- triclinic La2NI3 (space group P-1), N vacancy (V(N)) diffusion, ion charge: -3, path: the easiest: ML-r²SCAN on a learned potential's paths migration energy 1.18 eV